rhombohedral CsIO3 (R3m, rhombohedral) by ML-r2SCAN => ε_inf 3.2
Hg3ZnSe4 (P3121) by ML-HSE06 => predicted band-gap energy 1.2 eV
monoclinic MgTeO4 (P2_1/c, monoclinic), (11-1) surface plane by ML-r²SCAN+U => E_surf 1.2 J m⁻²
tetragonal NaLi7Sc4Cu8Te14Se2 (I4mm, tetragonal) by ML-rev-vdW-DF2 => ΔHf -0.7 eV per atom
rhombohedral NbTaMnAg9 (R3m, rhombohedral) by ML-r2SCAN => incompressibility 116 GPa
orthorhombic Ca2AgSbO6 (Pmn2_1, orthorhombic) by ML-r2SCAN => ion-clamped dielectric constant (r²SCAN) 5.1
cubic Ba2Sr6PtMg (Fm-3m, cubic) by ML-r2SCAN => ΔHf -0.2 eV per atom
non-crystalline germanium gallium oxide (Ga/(Ge+Ga) = 0.46) by an ML model of a learned potential => density 3.7 g/cm3